Learned estimates of DFT results for materials that may not exist (not first-principles results)

Formula, Theory, Result
PtGe2 (110) on a TaP (001) substrate, ML-r²SCAN+rVV10, work function of PtGe2 minus that of TaP 0.01 eV
Pd (110) on a V3Si (110) substrate, ML-r²SCAN+rVV10, work function of Pd minus that of V3Si 1.01 eV
TiAl (001) on a CuSe2 (101) substrate, ML-r²SCAN+rVV10, work function of TiAl minus that of CuSe2 -0.56 eV
"TaSe3 (001) on an α-W (100) substrate, fit 3", ML-r²SCAN+rVV10, work function of TaSe3 minus that of W 1.07 eV
Au (111) on a ZrNi3 (0001) substrate, ML-r²SCAN+rVV10, work function of Au minus that of ZrNi3 0.50 eV
CuAu3 (111) on a ThGe (100) substrate, ML-r²SCAN+rVV10, work function of CuAu3 minus that of ThGe 1.29 eV
TaB (001) on an YIr2 (111) substrate, ML-r²SCAN+rVV10, work function of TaB minus that of YIr2 0.06 eV
NbIr (101) on a NiSb (10-10) substrate, ML-r²SCAN+rVV10, work function of NbIr minus that of NiSb -0.34 eV
I4/mmm TiAl3(001) on Pm-3m HfRu(111), ML-r²SCAN+rVV10, work function of TiAl3 minus that of HfRu 0.10 eV
P63/mmc Cr2AlC(0001) on Cmcm ZrTe5(010), ML-r²SCAN+rVV10, work function of Cr2AlC minus that of ZrTe5 0.21 eV
GdSb (100) on a Cu3Al (001) substrate, ML-r²SCAN+rVV10, work function of GdSb minus that of Cu3Al -0.72 eV
LaZn (111) on a V2C (010) substrate, ML-r²SCAN+rVV10, work function of LaZn minus that of V2C -0.25 eV
Li (100) on an Au (111) substrate, ML-r²SCAN+rVV10, work function of Li minus that of Au -2.23 eV
Fm-3m Rh(111) on C2/m Ni3Sn4(001), ML-r²SCAN+rVV10, work function of Rh minus that of Ni3Sn4 0.85 eV
"TiRe (110) on a Ti5Si3 (0001) substrate, fit 3", ML-r²SCAN+rVV10, work function of TiRe minus that of Ti5Si3 1.25 eV
MoP (10-10) on a PtCoO2 (01-12) substrate, ML-r²SCAN+rVV10, work function of MoP minus that of PtCoO2 0.36 eV
FeCo (110) on an Y2BiO2 (001) substrate, ML-r²SCAN+rVV10, work function of FeCo minus that of Y2BiO2 0.69 eV
"P21212 Pd7Se4(010) on Fm-3m TiC(100), fit 2", ML-r²SCAN+rVV10, work function of Pd7Se4 minus that of TiC 0.37 eV
Cmc21 MoP2(010) on P63/mmc AuSn(0001), ML-r²SCAN+rVV10, work function of MoP2 minus that of AuSn 0.41 eV
"Co2MnSn (110) on a TaN (11-20) (P-6m2) substrate, fit 2", ML-r²SCAN+rVV10, work function of Co2MnSn minus that of TaN -0.08 eV
RuO2 (100) on a VTc (110) substrate, ML-r²SCAN+rVV10, work function of RuO2 minus that of VTc 1.06 eV
"TiRe (100) on a CuAu (001) substrate, fit 3", ML-r²SCAN+rVV10, work function of TiRe minus that of CuAu 0.21 eV
Ru (0001) on an ErMg (100) substrate, ML-r²SCAN+rVV10, work function of Ru minus that of ErMg 2.06 eV
ScGe (010) on a TaIrTe4 (001) substrate, ML-r²SCAN+rVV10, work function of ScGe minus that of TaIrTe4 -1.71 eV